Machine-learned estimates follow: all values approximate what the named method would give, and none is a calculation or measurement. Some random noise has been added.

Checked the ML-estimated HSE06 neutral-pair binding energy (positive when the pair is more stable than its separate neutral parts) for the O_Ge substitutional defect paired with Mg on the Si sublattice at nearest-neighbour distance in SiGe, ordered as zinc blende (the real alloy is random) and got 2.6 eV.
Within ML-estimated HSE06, the defect binding energy (pair and separate parts all uncharged, positive means bound) for one H atom in an interstitial position next to a substitutional Al atom in germanium comes to 1.26 eV.
We consider a vacancy whose nearest neighbours include four C in Ge (Fd-3m) after capturing an extra Fe atom between lattice sites, for which the ML-estimated HSE06 sequential binding energy (energy with which the preformed neutral cluster holds one further neutral interstitial) is 2.4 eV.
Turning to the Ru interstitial trapped by a cluster of three Sn substituted next to a vacancy in Si (Fd-3m), the ML-estimated HSE06 trapping energy (energy released when the neutral cluster binds one more neutral interstitial) amounts to 2.2 eV.
Density functional theory with ML-estimated HSE06 puts the trap binding energy (last interstitial only, all species neutral, positive if trapped) for the B interstitial held at a vacant site bordered by three P in substitutional positions in Si (Fd-3m) at about 4.73 eV.
Here the association energy (energy released on pairing, with all species neutral) for Ti on a host lattice site with the Sr_Si substitutional defect as its nearest neighbour in silicon is given by ML-estimated HSE06 as about 2.7 eV.
The ML-estimated HSE06 functional places the pair stabilization energy (energy saved by combining two neutral defects into a neutral complex) for one Be atom in place of a host Si atom and one Ta atom in place of a host Si atom on neighbouring sites in SiGe (F-43m) at 1.2 eV.
With the ML-estimated HSE06 functional, the defect binding energy (pair and separate parts all uncharged, positive means bound) for an interstitial Ru atom adjacent to the Re-on-Ge substitution in SiGe works out to about 1.7 eV.
For reference, the ML-estimated HSE06 incremental interstitial binding energy for the Ti_i defect held at the vacancy-dopant cluster P3V in Ge (Fd-3m) (remark: all defects neutral) is 3.48 eV.
We report the ML-estimated HSE06 binding energy of the added interstitial for one Fe atom in an interstitial position attached to the Al3V complex in silicon (remark: all defects neutral) as 2.5 eV.
Note that the ML-estimated HSE06 defect-defect binding energy for SiGe containing an extra Mn atom between lattice sites and substitutional Re on the Ge site as nearest neighbours (remark: all defects neutral) is about 2.0 eV.
Turning to the complex formed when the Ag interstitial joins a complex of one vacancy and three P on adjoining lattice sites in germanium, the ML-estimated HSE06 incremental binding energy (separate cluster and interstitial minus the combined complex, all neutral) amounts to 3.58 eV.
Within ML-estimated HSE06, the neutral complex binding energy for the nearest-neighbour pair of substitutional Nb on the Ge site and the Ni_Si substitutional defect in SiGe, ordered as zinc blende (the real alloy is random) comes to 2.0 eV.
